Formula & Symmetry & Functional & Predicted band gap [eV] \\
\hline
trigonal Ba$_4$Mg$_3$H$_{14}$ & P3$_1$, No. 144 & ML-DD-RSH-CAM & 4.75 \\
monoclinic Y$_2$NiTeO$_7$ & C2/c, No. 15 & ML-HSE06 & 4.18 \\
Li4BeH6 & Cc & ML-HSE06 & 5.53 \\
triclinic Ba$_4$Zn$_3$NiAs$_8$O$_{20}$ & P$\bar{1}$, No. 2 & ML-HSE06 & 4.26 \\
Cs3PaU2O9 & P-3m1 & ML-HSE06 & 3.73 \\
rhombohedral Ti$_{15}$MoSe$_{32}$ & R$\bar{3}$m, No. 166 & ML-HSE06 & 0.00 \\
triclinic Tl$_3$InSb$_2$S$_2$Se$_4$ & P1, No. 1 & ML-HSE06 & 1.30 \\
monoclinic NaBS$_4$O$_{14}$ & P2$_1$/c, No. 14 & ML-HSE06 & 7.88 \\